Machine-learning estimates, not calculations

Within ML-predicted HSE06, Mg on Si's site next to interstitial H in Si2N2O (space group Cmc21) is found to have a complex binding energy (Mg_{Si}^{0} + H_{i}^{+} ⇌ (Mg_{Si}–H_{i})^{+}, isolated defects minus complex) of 1.25 eV. The Sn_{C}-Ti_{C} associate in 4H-SiC (space group P63mc) was studied in ML-HSE06 (remark: shallow levels aren't counted), where its triple donor level (2+/3+) above Ev equals 0.15 eV. Within ML-HSE06, the B_{Si}-Fe_{i} associate in beta-Si3N4 (space group P63/m) is found to have a complex binding energy (B_{Si}^{-} + Fe_{i}^{+} ⇌ (B_{Si}–Fe_{i})^{0}, isolated defects minus complex) of 1.37 eV. The Sn_{Hf}-Cr_{i} associate in monoclinic HfO2 (space group P21/c) was studied in ML-HSE06, where its complex binding energy (Sn_{Hf}^{0} + Cr_{i}^{0} ⇌ (Sn_{Hf}–Cr_{i})^{0}, isolated defects minus complex) equals 0.34 eV. The O_{P}-Na_{i} associate in 3C-GaP was studied in surrogate HSE06, where its complex binding energy (O_{P}^{+} + Na_{i}^{+} ⇌ (O_{P}–Na_{i})^{2+}, isolated defects minus complex) equals -0.16 eV. Within ML-predicted HSE06, Nb on Ga's site next to interstitial Na in wurtzite GaN (space group P63mc) (remark: shallow levels aren't counted) is found to have a triple donor level (2+/3+) above Ev of 1.59 eV. The F_{Si}-Cl_{i} associate in Si-I was studied in ML-estimated HSE06 (remark: shallow levels aren't counted), where its double donor level (+/2+) above Ev equals 0.26 eV. Within estimated HSE06, As on O's site next to B on Zr's site in monoclinic ZrO2 (space group P21/c) (remark: shallow levels aren't counted) is found to have a transition level (4+/6+) above Ev of 0.84 eV. Within surrogate r2SCAN, arsenic interstitial migration in TiO2 (space group I41/amd) (anatase, q = -1) is found to have a migration barrier of 1.2 eV. Ca on B's site next to F on N's site in BN (space group F-43m) was studied in surrogate HSE06, where its complex binding energy (Ca_{B}^{-} + F_{N}^{2+} ⇌ (Ca_{B}–F_{N})^{+}, isolated defects minus complex) equals 3.71 eV. The Be_{C}-Cl_{i} associate in C (space group Fd-3m) was studied in ML-estimated HSE06, where its complex binding energy (Be_{C}^{2-} + Cl_{i}^{+} ⇌ (Be_{C}–Cl_{i})^{-}, isolated defects minus complex) equals 4.35 eV. Within ML-r2SCAN, aluminum interstitial migration in ordered Si0.5Ge0.5 (space group F-43m) (ordered zinc-blende, q = 0) is found to have a migration barrier of 1.49 eV. Within ML-predicted HSE06, the In_{Zn}-Y_{Zn} associate in wurtzite ZnO is found to have a complex binding energy (In_{Zn}^{+} + Y_{Zn}^{+} ⇌ (In_{Zn}–Y_{Zn})^{2+}, isolated defects minus complex) of -0.46 eV. Within ML-r2SCAN, diffusion of gallium-site strontium via gallium vacancies in Ga2O3 (space group C2/m) (β-phase, q = -4) is found to have a migration barrier of 2.42 eV. The Ga_{Ge}-O_{Ge} associate in diamond-cubic Ge was studied in surrogate HSE06 (remark: shallow levels aren't counted), where its acceptor level (-/0) above Ev equals 0.57 eV. Ti on Mo's site next to interstitial O in 2H-MoS2 (space group P63/mmc) was studied in ML-HSE06, where its complex binding energy (Ti_{Mo}^{-} + O_{i}^{0} ⇌ (Ti_{Mo}–O_{i})^{-}, isolated defects minus complex) equals 0.28 eV.